| compound | symmetry | case | functional | remark | transition level below conduction band (0/-1) [eV] |
|---|---|---|---|---|---|
| monoclinic SrBi2O4 | C2/c | lead-for-bismuth substitution | ML-DD-RSH-CAM | further charges may be stable | 3.02 |
| hexagonal Sr4P2O9 | P6_3/m | nitrogen-for-oxygen substitution | ML-HSE06 hybrid DFT | further charges may be stable | 4.12 |
| monoclinic GaIBr6 | P2_1 | gallium vacancy defect | ML-r2SCAN+rVV10 with HSE06 band edges | further charges may be stable | 1.60 |
| HfNiSn | F-43m | Sb on Sn's site | ML-HSE06 hybrid DFT | further charges may be stable | 0.01 |
| orthorhombic Pu2Fe2H2Pb7O20 | Pbcn | oxygen interstitial | ML-r2SCAN with HSE06 band edges | further charges may be stable | 1.36 |
| Cd2GeSiAs4 | I-4 | As vacancy | ML-DD-RSH-CAM | further charges may be stable | 0.49 |
| orthorhombic Sr2MgAs2 | Cmc2_1 | oxygen-for-arsenic substitution | ML-HSE06 hybrid DFT | further charges may be stable | 0.11 |
| tetragonal AgCuCdSnS4 | I-4 | copper vacancy defect | ML-HSE06 hybrid DFT | further charges may be stable | 1.10 |
| TmAgSe2 | P212121 | Zr on Tm's site | ML-DD-RSH-CAM | further charges may be stable; 4f levels left out | 0.19 |
| Ca4Ta2O9 | P21/c | O vacancy | ML-r2SCAN with HSE06 band edges | further charges may be stable | 0.29 |
| monoclinic SrGa2As2 | P2/m | oxygen-for-arsenic substitution | ML-r2SCAN with HSE06 band edges | further charges may be stable | 0.45 |
| trigonal WSeS (tungsten sulfoselenide) | P-3m1 | arsenic-for-sulfur substitution | ML-r2SCAN+rVV10 with HSE06 band edges | further charges may be stable | 1.25 |
| tetragonal AgCuBeSnS4 | I-4 | sulfur vacancy defect | ML-r2SCAN with HSE06 band edges | further charges may be stable | 0.16 |
| rhombohedral ZnInAsTe | R3m | nitrogen-for-tellurium substitution | ML-HSE06 hybrid DFT | further charges may be stable | 1.02 |
| AlSb | P63mc | Eu on Al's site | ML-HSE06 hybrid DFT | further charges may be stable | 1.17 |
| orthorhombic YF3 (yttrium fluoride) | Pnma | fluorine interstitial | ML-r2SCAN with HSE06 band edges | further charges may be stable | 6.90 |